ML-r²SCAN+rVV10 predicts that cubic AuIn$_{15}$As$_{16}$ (I$\bar{4}$3m) has a predicted band gap E$_{g}$ of 0.0 eV.
ML-r2SCAN gives tetragonal MgRh$_{2}$Te$_{4}$ (P$\bar{4}$2m) a predicted band gap E$_{g}$ of 0.0 eV.
ML-r2SCAN predicts that Zr3Ir2Ge3 (P4/mmm) has a predicted band gap E$_{g}$ of 0.0 eV.
ML-r²SCAN+U predicts that BaZnWF7 (P21/c) has a predicted band gap E$_{g}$ of 3.4 eV.